Machine-learning estimates, not calculations

Within ML-predicted r2SCAN+rVV10, Fd-3m ZrW$_{2}$(111)/Fm-3m SnTe(111) (remark: this method failed a lab check: work of separation) is found to have a work of separation of 2.7 J/m².
Pm-3n Nb$_{3}$Sn(100)/P-42$_{1}$m AgYTe$_{2}$(001) was studied in ML-predicted r2SCAN+rVV10 (remark: this method failed a lab check: work of separation), where its work of separation equals 1.76 J/m².
R-3m LiPb(10-11) on Pmmn Ag3Sn(001) was studied in ML-predicted r2SCAN+rVV10, where its work of separation equals 1.21 J/m².
Within ML-predicted r2SCAN+rVV10, Fm-3m Cu(100) on I-42d ZnGeAs2(100) (remark: this method failed a lab check: work of separation) is found to have a work of separation of 1.91 J/m².